However they are worded, all statements below give machine-learned estimates of the named method's results, not calculations or measurements. Some random noise has been added.

ML-predicted r²SCAN predicts the work of separation (relaxed, with the impurity staying on whichever surface gives the lower energy) for α-cristobalite-structured SiO₂(111) coated with W(110), with 4.8 atoms of hydrogen per square nanometre at the boundary (remark: not checked against measurements) to be about 0.49 J/m^2.
For the work of separation for the Cr(110)/Ta-terminated tungsten carbide-structured TaN(0001) junction incorporating 7.4e14 zirconium atoms per square centimetre (remark: not checked against measurements), the ML-predicted r²SCAN value is 3.6 J/m^2.
ML-predicted r2SCAN+rVV10 relaxed separation work for the Rh(111)/Pt-terminated PtCoO₂(0001) interface with 4.2 atoms of zirconium per square nanometre (remark: this method has passed no lab check, and failed one on pairs that react): 4.5 J/m^2.
For the Ni(001)/LiTaO₃(112̄0) interface with fluorine at a dose of 1.4e15 cm^-2 (remark: this method failed a lab check: a work of adhesion's change between two substrates), the ML-predicted r2SCAN+rVV10 relaxed adhesion energy (work per area to split the interface, minimized over which surface keeps the impurity) is about 1.26 J/m^2.
Density functional theory with ML-predicted r²SCAN puts the relaxed work of separation (impurity left on the energetically preferred surface) for the NiAl(110)/ZrC(001) junction incorporating boron at an areal density of 6.0 nm^-2 (remark: not checked against measurements) at 3.3 J/m^2.
With ML-predicted r2SCAN+rVV10, the film-substrate work of separation (including relaxation, with the impurity remaining on the surface where it is more stable) for Ni(111) on RuO₂(110) with sulfur at 3.8 atoms per nm² trapped beneath the film (remark: this method has passed no lab check, and failed one on pairs that react) is 1.50 J/m^2.
In the ML-predicted r2SCAN+rVV10 description of the Ti(0001)/Sr-terminated SrHfO₃(010) boundary decorated with carbon at an areal density of 4.5 nm^-2 (remark: this method failed a lab check: a work of adhesion's change between two substrates), the work of separation (relaxed, with the impurity staying on whichever surface gives the lower energy) is 1.5 J/m^2.
The ML-predicted r²SCAN number for the work of separation (relaxed, with the impurity staying on whichever surface gives the lower energy) of Zr-terminated ZrB₂(0001) coated with Cu(111), with 8.2e14 atoms/cm² of fluorine at the boundary (remark: not checked against measurements) is 0.48 J/m^2.
When β-gallia-structured Al₂O₃(100) coated with Ni(111), with 2.0e14 carbon atoms per square centimetre at the boundary (remark: this method failed a lab check: a work of adhesion's change between two substrates) is treated with ML-predicted r2SCAN+rVV10, the relaxed work of separation is 0.6 J/m^2.
Density functional theory with ML-predicted r²SCAN puts the film-substrate work of separation (including relaxation, with the impurity remaining on the surface where it is more stable) for the Ir(111)/B-terminated TiB₂(0001) interface with 7.2 manganese atoms per square nanometre (remark: not checked against measurements) at 3.5 J/m^2.
The interfacial work of separation (both surfaces relaxed, impurity retained by the one that binds it more strongly) for Rh(001) on 4H-structured SiC(101̄0) with 7.5 atoms/nm² of oxygen where the two meet (remark: not checked against measurements), according to ML-predicted r²SCAN, is 2.0 J/m^2.
